Estimated by a model fitted to DFT

{"compound": "NbIr3 (100) on TaC (100)", "method": "ML-predicted r2SCAN+rVV10", "work of interfacial separation [J/m²]": 3.8}
{"compound": "Zr5Si3 (0001) on YbHg (111)", "method": "ML-predicted r2SCAN+rVV10", "work of interfacial separation [J/m²]": 2.3}
{"compound": "Pnnm Zr2Se(100) on Pnma YAlO3(001)", "method": "ML-predicted r2SCAN+rVV10", "remark": "this method failed a lab check: work of separation", "work of interfacial separation [J/m²]": 1}
{"compound": "TaS2 (0001) on PtCoO2 (0001)", "method": "ML-predicted r2SCAN+rVV10", "work of interfacial separation [J/m²]": 3.3}
{"compound": "film of Cu3Au (111) on NbC (001) (rock salt type)", "method": "ML-predicted r2SCAN+rVV10", "remark": "this method has passed no lab check, and failed one on pairs that react", "work of separation (WoS) [J/m²]": 2.1}
{"compound": "Nb3B4 (001) on Ni3B (001)", "method": "ML-predicted r2SCAN+rVV10", "work of interfacial separation [J/m²]": 5.2}
{"compound": "Th (110) on KLaO2 (10-14)", "method": "ML-predicted r2SCAN+rVV10", "remark": "this method failed a lab check: work of separation", "work of interfacial separation [J/m²]": 1.1}
{"compound": "MgPSe3 (0001) on YOF (0001)", "method": "ML-predicted r2SCAN+rVV10", "work of interfacial separation [J/m²]": 0.4}
{"compound": "Ni3C (01-12) on W2C (010)", "method": "ML-predicted r2SCAN+rVV10", "work of interfacial separation [J/m²]": 5.4}
{"compound": "film of Cu (001) on Mg-terminated KMgF3 (001) (cubic perovskite type)", "method": "ML-predicted r2SCAN+rVV10", "remark": "this method failed a lab check: a work of adhesion's change between two substrates", "work of separation (WoS) [J/m²]": 0.5}
{"compound": "Y2C (0001) on NdN (100)", "method": "ML-predicted r2SCAN+rVV10", "remark": "this method failed a lab check: work of separation", "work of interfacial separation [J/m²]": 1.4}
{"compound": "P-31c Ti6O(10-10) on Cmcm SrSn(010)", "method": "ML-predicted r2SCAN+rVV10", "work of interfacial separation [J/m²]": 1.9}
{"compound": "t-HfO2 (001) on K3OI (110)", "method": "ML-predicted r2SCAN+rVV10", "work of interfacial separation [J/m²]": 0.4}
{"compound": "Bi2Se3 (0001) on hexagonal CdSe (10-10)", "method": "ML-predicted r2SCAN+rVV10", "work of interfacial separation [J/m²]": 0.3}
{"compound": "Pa-3 MgTe2(100) on P63/mmc BaNiO3(11-20)", "method": "ML-predicted r2SCAN+rVV10", "work of interfacial separation [J/m²]": 0.9}
{"compound": "MoP (0001) on Ho (10-11)", "method": "ML-predicted r2SCAN+rVV10", "work of interfacial separation [J/m²]": 3.9}
{"compound": "TiSi2 (010) [Cmcm] on LuRh2 (110)", "method": "ML-predicted r2SCAN+rVV10", "work of interfacial separation [J/m²]": 4.6}
{"compound": "P-6m2 ZrTe(10-10) on C2/c Y2MoO6(010)", "method": "ML-predicted r2SCAN+rVV10", "remark": "this method failed a lab check: work of separation", "work of interfacial separation [J/m²]": 0.9}
{"compound": "SrGa4 (112) on LaTe (100)", "method": "ML-predicted r2SCAN+rVV10", "work of interfacial separation [J/m²]": 1.2}
{"compound": "Ra (110) on NiB (010)", "method": "ML-predicted r2SCAN+rVV10", "work of interfacial separation [J/m²]": 1.7}
{"compound": "TbTe (100) on Ti2N (110)", "method": "ML-predicted r2SCAN+rVV10", "work of interfacial separation [J/m²]": 2}
{"compound": "Rh (100) on BaMoO4 (101)", "method": "ML-predicted r2SCAN+rVV10", "remark": "this method failed a lab check: work of separation", "work of interfacial separation [J/m²]": 0.9}
{"compound": "P42/mbc SeO2(100) on R-3c NaNO3(10-14)", "method": "ML-predicted r2SCAN+rVV10", "work of interfacial separation [J/m²]": 0.3}
{"compound": "VIr3 (110) on Sb (0001)", "method": "ML-predicted r2SCAN+rVV10", "work of interfacial separation [J/m²]": 2.7}
{"compound": "Sc3InN (100) on Ca2AsI (0001)", "method": "ML-predicted r2SCAN+rVV10", "remark": "this method failed a lab check: work of separation", "work of interfacial separation [J/m²]": 0.4}
{"compound": "InGaZnO4 (11-20) on Bi2O2Se (103)", "method": "ML-predicted r2SCAN+rVV10", "work of interfacial separation [J/m²]": 1}
{"compound": "ZrTe (10-10) on LaScO3 (001)", "method": "ML-predicted r2SCAN+rVV10", "remark": "this method failed a lab check: work of separation", "work of interfacial separation [J/m²]": 0.5}
{"compound": "Na (110) on SrTl (110)", "method": "ML-predicted r2SCAN+rVV10", "work of interfacial separation [J/m²]": 0.8}
{"compound": "Ni (110) on Ba5Ta4O15 (0001)", "method": "ML-predicted r2SCAN+rVV10", "remark": "this method failed a lab check: work of separation", "work of interfacial separation [J/m²]": 0.9}
{"compound": "P63mc CdS(10-10) on P-1 HfZrO4(110) [baddeleyite (110)]", "method": "ML-predicted r2SCAN+rVV10", "work of interfacial separation [J/m²]": 1}
{"compound": "IrO2 (101) on NdAlO3 (0001)", "method": "ML-predicted r2SCAN+rVV10", "remark": "this method failed a lab check: work of separation", "work of interfacial separation [J/m²]": 2.1}
{"compound": "LaMg3 (110) on HfN (100)", "method": "ML-predicted r2SCAN+rVV10", "work of interfacial separation [J/m²]": 1.8}